Learned estimates of DFT results for known or invented materials (not calculations).

According to ML-r2SCAN+U shifted to the HSE06 gap, MoPO3F (R3m) has a photon energy hν at the 10 per micron onset of direct absorption of 3.72 eV.
According to ML-r2SCAN shifted to the HSE06 gap, SrMo2O7 (P4/mbm) has a photon energy hν at the 10 per micron onset of direct absorption of 4.98 eV.
At the ML-r2SCAN shifted to the HSE06 gap level, AlSrIO$_6$ (P6$_3$) shows a photon energy hν at the 10 per micron onset of direct absorption of 5.93 eV.
According to ML-r2SCAN+rVV10 shifted to the HSE06 gap, NaGaTe2 (Pmc21) has a photon energy hν at the 10 per micron onset of direct absorption of 2.47 eV.
According to ML-r2SCAN shifted to the HSE06 gap, Ni2Bi2O5 (P21/c) has a photon energy hν at the 10 per micron onset of direct absorption of 3.30 eV.
At the ML-r2SCAN+rVV10 shifted to the HSE06 gap level, C$_{13}$H$_{14}$Br$_2$SiZr (P$\bar{1}$) shows a photon energy hν at the 10 per micron onset of direct absorption of 3.95 eV.
At the ML-r2SCAN shifted to the HSE06 gap level, CuBi2F8 (P21/c) shows a photon energy hν at the 10 per micron onset of direct absorption of 6.08 eV.
At the ML-r2SCAN+U shifted to the HSE06 gap level, Bi2MgMnO6 (P21/c) shows a photon energy hν at the 10 per micron onset of direct absorption of 3.07 eV.
According to ML-r2SCAN+rVV10 shifted to the HSE06 gap, Tl$_2$GeS$_4$ (C2/m) has a photon energy hν at the 10 per micron onset of direct absorption of 3.08 eV.
At the ML-r2SCAN+rVV10 shifted to the HSE06 gap level, ScSr$_3$Sb$_3$ (P2$_1$/c) shows a photon energy hν at the 10 per micron onset of direct absorption of 2.04 eV.
According to ML-r2SCAN+U shifted to the HSE06 gap, MnB$_2$S$_4$O$_{16}$ (P2$_1$/c) has a photon energy hν at the 10 per micron onset of direct absorption of 8.46 eV.
According to ML-r2SCAN+rVV10 shifted to the HSE06 gap, NbTaSrS$_6$ (P3) has a photon energy hν at the 10 per micron onset of direct absorption of 2.16 eV.